Estimates, from a fitted model

ML-estimated Poisson's ratio (Y3Cu4Si4 (Immm)): 0.22
The ML-estimated Poisson's ratio of GeIn2 is 0.34 (room temperature).